Surrogate-model predictions

With surrogate HSE06 hybrid DFT, we obtain for Mo on Ga's site next to interstitial Li in wurtzite GaN [P63mc] a pairing energy for EF at the CBM (positive means attraction) of 0.41 eV. Calculations on a N–Cd defect pair (N_{O}–Cd_{Zr}) in m-zirconia with ML-estimated HSE06 hybrid DFT yield a pairing energy for Fermi level at the host's own trapped hole's level (positive means attraction) of 1.57 eV. With ML-HSE06 hybrid DFT, we obtain for C on O's site next to Fe on Hf's site in monoclinic HfO2 [P21/c] a pairing energy for C_{O}^{2-} + Fe_{Hf}^{2-} ⇌ (C_{O}–Fe_{Hf})^{4-} (positive means attraction) of -1.16 eV. Calculations on a B–Al defect pair (B_{C}–Al_{C}) in zinc-blende silicon carbide with surrogate HSE06 hybrid DFT yield a pairing energy for Al_{C}^{0} + B_{C}^{-} ⇌ (Al_{C}–B_{C})^{-} (positive means attraction) of 0.49 eV. Calculations on a Fe–Al defect pair (Fe_{Ga}–Al_{Ga}) in monoclinic gallium oxide with ML-predicted HSE06 hybrid DFT yield a pairing energy for neutral defects (positive means attraction) of 0 eV. Calculations on an I–C defect pair (I_{O}–C_{O}) in α-quartz silica [P3_221, #154] with estimated HSE06 hybrid DFT yield a pairing energy for C_{O}^{2+} + I_{O}^{+} ⇌ (C_{O}–I_{O})^{3+} (positive means attraction) of -0.15 eV. With ML-HSE06 hybrid DFT, we obtain for a Ta–In defect pair (Ta_{Hf}–In_{Hf}) in monoclinic HfZrO4 (HZO) [Pc, #7] (ordered alloy structure) a pairing energy for In_{Hf}^{-} + Ta_{Hf}^{3-} ⇌ (In_{Hf}–Ta_{Hf})^{4-} (positive means attraction) of -0.27 eV. With estimated HSE06 hybrid DFT, we obtain for a Cu–Al defect pair (Cu_{i}–Al_{O}) in alpha-alumina a pairing energy for EF at the VBM (positive means attraction) of -3.24 eV.